Estimated by a model fitted to DFT

ML-estimated HSE06 predicts that the Si_Hf-Mn_i complex in HfO2 (Pca21) has a binding energy (attraction positive) for Si_Hf(-2) + Mn_i(-1) → Si_Hf–Mn_i(-3) of 0.74 eV.